Rough figures, taken from calculations and perturbed at random

Task: estimate the approximate r²SCAN result for migration of the antimony interstitial in ZnSe (1+ charge state).
Answer: 3D migration barrier 0.65 eV